Machine-learning estimates, not calculations

- germanium, first-neighbour pair formed by the S_Ge substitutional defect and Nb occupying one Ge site: ML-predicted HSE06 (remark: shallow levels aren't counted) ε(+1/0) above the valence band maximum 0.66 eV